tetragonal Zr5Cr2Si4N2 (I-4m2); ML-DFT-r2SCAN; bulk over shear modulus: 1.5
monoclinic In2Ni2Bi2TeS9 (P2_1/c); ML-r2SCAN+rVV10; longitudinal sound speed: 3.8 km/s
SrFeSi2O6 (Pbcn); ML-r2SCAN+U and HSE06; strongest infrared line: 949 cm-1
monoclinic LaSm3S6 (P2_1/m), calculated at 300 K; ML-DFT-r2SCAN; frequency below which heat is carried (50%): 42 cm-1
Na3Fr3FeO8 (C2/m); ML-r2SCAN shifted to the HSE06 gap; onset of direct absorption at 10 per μm: 2.2 eV
Pnma LaYO3(100)/R3m BaTiO3(11-20) interface; ML-r2SCAN+rVV10; interface dipole: -0.4 eV
Sr(111) on B-ended NbB2(0001) (aluminium diboride structure); ML-r2SCAN+rVV10; spacing: 2.2 Å
tetragonal Ba2AgInO4 (P4/mbm); ML-DFT-r2SCAN; electron polaron mass: 0.6 m_e